Properties predicted by machine learning for real and hypothetical materials (not calculations)

According to ML-r²SCAN+rVV10 with HSE06 band edges, Bi2Al4O9 (010) grown on RbNdS2 (10-11) (remark: 4f levels left out) has a band offset VBM(Bi2Al4O9) − VBM(RbNdS2) of -1.09 eV.

According to ML-r²SCAN+rVV10 with HSE06 band edges, YPO4 (100) grown on P2O5 (100) has a band offset VBM(YPO4) − VBM(P2O5) of 2.72 eV.

According to ML-r²SCAN+rVV10 with HSE06 band edges, InNbO4 (010) grown on hexagonal MoTe2 (0001), lattice match 2 has a band offset VBM(InNbO4) − VBM(MoTe2) of -2.48 eV.

According to ML-r²SCAN+rVV10 with HSE06 band edges, rhombohedral InSe (0001) grown on KTbS2 (10-14) (remark: 4f levels left out) has a band offset VBM(InSe) − VBM(KTbS2) of -0.16 eV.

According to ML-r²SCAN+rVV10 with HSE06 band edges, R-3m CdCl2(0001) on I-42m Cu2WS4(001) has a band offset VBM(CdCl2) − VBM(Cu2WS4) of -2.48 eV.

According to ML-r²SCAN+rVV10 with HSE06 band edges, hexagonal BN (0001) grown on As2Te3 (100) has a band offset VBM(BN) − VBM(As2Te3) of -1.93 eV.

According to ML-r²SCAN+rVV10 with HSE06 band edges, AlGa3N4 (010) [wurtzite (11-20)] grown on SnO2 (101) has a band offset VBM(AlGa3N4) − VBM(SnO2) of 1.09 eV.

At the ML-r²SCAN+rVV10 with HSE06 band edges level, ZnIn2Te4 (100) grown on Si3Ge (110) [diamond structure (100)] shows a band offset VBM(ZnIn2Te4) − VBM(Si3Ge) of -0.19 eV.

At the ML-r²SCAN+rVV10 with HSE06 band edges level, GeF2 (100) grown on KAgO (110) shows a band offset VBM(GeF2) − VBM(KAgO) of -1.02 eV.

According to ML-r²SCAN+rVV10 with HSE06 band edges, RuSb2 (110) grown on Nd2S3 (101), lattice match 2 (remark: 4f levels left out) has a band offset VBM(RuSb2) − VBM(Nd2S3) of 0.57 eV.

At the ML-r²SCAN+rVV10 with HSE06 band edges level, SrZnF4 (001) grown on La2Zr2O7 (100) shows a band offset VBM(SrZnF4) − VBM(La2Zr2O7) of -2.83 eV.

At the ML-r²SCAN+rVV10 with HSE06 band edges level, R-3c AlF3(01-12) on P3121 Se(10-10) shows a band offset VBM(AlF3) − VBM(Se) of -7.07 eV.

At the ML-r²SCAN+rVV10 with HSE06 band edges level, RbTbSe2 (11-20) grown on cubic CdS (111)A (remark: 4f levels left out) shows a band offset VBM(RbTbSe2) − VBM(CdS) of 0.43 eV.

According to ML-r²SCAN+rVV10 with HSE06 band edges, RuGa2 (001) grown on Ba3As2O8 (0001) has a band offset VBM(RuGa2) − VBM(Ba3As2O8) of 4.35 eV.

At the ML-r²SCAN+rVV10 with HSE06 band edges level, CdTe (110) grown on Ga2AsP (100) [zincblende (110)] shows a band offset VBM(CdTe) − VBM(Ga2AsP) of -0.30 eV.

According to ML-r²SCAN+rVV10 with HSE06 band edges, Y2MoO6 (010) grown on Cu2O (110) has a band offset VBM(Y2MoO6) − VBM(Cu2O) of -2.12 eV.

At the ML-r²SCAN+rVV10 with HSE06 band edges level, BaHfN2 (001) grown on CuInS2 (110) shows a band offset VBM(BaHfN2) − VBM(CuInS2) of 0.42 eV.

According to ML-r²SCAN+rVV10 with HSE06 band edges, BaO (100) grown on BaSnO3 (100), lattice match 2 has a band offset VBM(BaO) − VBM(BaSnO3) of 0.78 eV.

At the ML-r²SCAN+rVV10 with HSE06 band edges level, Pmn21 AgCd2GaS4(100) on P63/mmc MoTe2(0001) shows a band offset VBM(AgCd2GaS4) − VBM(MoTe2) of -1.20 eV.

At the ML-r²SCAN+rVV10 with HSE06 band edges level, Pbca HfO2(010) on F-43m AlP(100) shows a band offset VBM(HfO2) − VBM(AlP) of -3.32 eV.

According to ML-r²SCAN+rVV10 with HSE06 band edges, AlSb (100) grown on MgF2 (101), lattice match 3 has a band offset VBM(AlSb) − VBM(MgF2) of 6.54 eV.

According to ML-r²SCAN+rVV10 with HSE06 band edges, MoO3 (100) grown on ScAlN2 (100) [wurtzite (11-20)] has a band offset VBM(MoO3) − VBM(ScAlN2) of -2.13 eV.

According to ML-r²SCAN+rVV10 with HSE06 band edges, ThS2 (001) grown on HfSnO4 (001) [P21] [ferroelectric hafnia (100)] has a band offset VBM(ThS2) − VBM(HfSnO4) of 2.86 eV.

At the ML-r²SCAN+rVV10 with HSE06 band edges level, CaAgAs (0001) grown on MoSe2 (0001) shows a band offset VBM(CaAgAs) − VBM(MoSe2) of 1.47 eV.

At the ML-r²SCAN+rVV10 with HSE06 band edges level, F-43m NdPdBi(100) on Pmc21 InGaN2(100) [wurtzite (11-20)] (remark: 4f levels left out) shows a band offset VBM(NdPdBi) − VBM(InGaN2) of 1.69 eV.

According to ML-r²SCAN+rVV10 with HSE06 band edges, hexagonal GaN (11-20) grown on Sm2O2S (01-11) (remark: 4f levels left out) has a band offset VBM(GaN) − VBM(Sm2O2S) of 0.26 eV.

At the ML-r²SCAN+rVV10 with HSE06 band edges level, MgCl2 (0001) grown on Ni (110) [Fd-3m], lattice match 2 shows a band offset VBM(MgCl2) − VBM(Ni) of -4.24 eV.

At the ML-r²SCAN+rVV10 with HSE06 band edges level, Fm-3m SrF2(111) on P-1 HfZrO4(001) [baddeleyite (001)] shows a band offset VBM(SrF2) − VBM(HfZrO4) of -2.60 eV.

At the ML-r²SCAN+rVV10 with HSE06 band edges level, P63/mmc InSe(0001) on I4/mmm Ca4As2O(101) shows a band offset VBM(InSe) − VBM(Ca4As2O) of -1.05 eV.

According to ML-r²SCAN+rVV10 with HSE06 band edges, ZnGeAs2 (110) grown on tetragonal BaTiO3 (210), lattice match 3 has a band offset VBM(ZnGeAs2) − VBM(BaTiO3) of 2.99 eV.

According to ML-r²SCAN+rVV10 with HSE06 band edges, Bi2S3 (100) grown on BaZrO3 (110) has a band offset VBM(Bi2S3) − VBM(BaZrO3) of 1.13 eV.

At the ML-r²SCAN+rVV10 with HSE06 band edges level, BaO (100) grown on SrZnTe2 (101) [Pnma] shows a band offset VBM(BaO) − VBM(SrZnTe2) of -0.79 eV.